Estimates from a network trained on simulations for real and hypothetical materials (not first-principles results)

We ran ML-HSE06 on a La-on-Ba substitution (La<sub>Ba</sub>) in barium nickel sulfide (BaNi<sub>2</sub>S<sub>3</sub>) [P4<sub>1</sub>2<sub>1</sub>2, tetragonal] (remark: further charges may be stable) and found that its (0/1+) charge transition level above the VBM is 1.66 eV.
When an Al vacancy (V<sub>Al</sub>) in calcium aluminum arsenide (Ca<sub>3</sub>Al<sub>2</sub>As<sub>4</sub>) [C2/c, monoclinic] is calculated with ML-r2SCAN with HSE06 band edges (remark: further charges may be stable), the (0/1+) charge transition level above the VBM is 0.23 eV.
When a film of crystalline TiWC<sub>2</sub> on a-HfSiO<sub>4</sub> is calculated with ML-r²SCAN (remark: a learned potential made the glass; this method failed a lab check), the effective gate work function φ<sub>m</sub>,eff is 4.43 eV.
When beryllium on an α-Ga<sub>2</sub>O<sub>3</sub>(0001) substrate is calculated with ML-r²SCAN, the energy per unit interface area is -4.29 J m-2.
When a Nb-on-Zr substitution (Nb<sub>Zr</sub>) in Ba<sub>7</sub>ZrB<sub>6</sub>S<sub>18</sub> [R-3, rhombohedral] is calculated with ML-r2SCAN with HSE06 band edges (remark: further charges may be stable), the (1-/0) charge transition level above the VBM is 2.10 eV.
We ran ML-r2SCAN+rVV10 with HSE06 band edges on cubic cadmium selenide (110) with a hexagonal AuSn(10-11) overlayer (remark: this method failed a lab check) and found that its n-type SBH is 0.15 eV.
When Sr<sub>2</sub>SbF [Cmcm, orthorhombic] is calculated with ML-r²SCAN, the static k value is 15.7.
When 1L-BiOI contacted by purple plague (111) is calculated with ML-r2SCAN+rVV10 with HSE06 band edges (remark: this method failed a lab check), the n-type SBH is -0.55 eV.
When indium phosphide/In<sub>0.0625</sub>Al<sub>0.5625</sub>Ga<sub>0.375</sub>As<sub>0.4375</sub>Sb<sub>0.5625</sub> on a (110) InAs substrate is calculated with ML-HSE06 with spin–orbit coupling (remark: this method failed a lab check), the VBO (InP relative to In<sub>0.0625</sub>Al<sub>0.5625</sub>Ga<sub>0.375</sub>As<sub>0.4375</sub>Sb<sub>0.5625</sub>) is -0.53 eV.
We ran ML-r2SCAN+rVV10 with HSE06 band edges on a vanadium-on-Al substitution in Al<sub>3</sub>AgAs<sub>2</sub>Te<sub>2</sub> [P-4m2, tetragonal] (in the growth limit that most favours this defect) (remark: further charges may be stable) and found that its defect formation energy at mid-gap is 0.86 eV.
When a N-on-Se substitution (N<sub>Se</sub>) in Si<sub>2</sub>Se<sub>3</sub>S [Cm, monoclinic] is calculated with ML-HSE06 (remark: further charges may be stable), the (1-/0) charge transition level above the VBM is 1.04 eV.
We ran ML-r²SCAN on intermetallic Y<sub>2</sub>Pd<sub>5</sub>Pt [Pbam, orthorhombic] and found that its predicted band gap E<sub>g</sub> is 0.00 eV.